Estimates for ideal, clean interfaces

Within ML-estimated r2SCAN+rVV10, a film of cubic Fe(110) on cubic Pt(100) is found to have a work per unit area to separate the interface into two free surfaces of 5.28 J m⁻².
Within ML-estimated r2SCAN+rVV10, P6/mmm LaCu2(10-11) on R-3m KLaTe2(01-12) (remark: this method failed a lab check: work of separation) is found to have a work per unit area to separate the interface into two free surfaces of 0.78 J m⁻².